Estimated by a model fitted to DFT

formula, symmetry, case, method, reaction energy gain for Na_Hf(0) + Sc_Hf(-1) → Na_Hf–Sc_Hf(-1) [eV]
monoclinic HfO2, P21/c, Sc replacing a Hf atom beside Na replacing a Hf atom, ML-estimated HSE06, 0.58